Estimated by a model fitted to DFT

With surrogate r²SCAN+rVV10, we obtain for HoHg (100) with a LaNi2 (111) overlayer a work of separation of 2.59 J/m².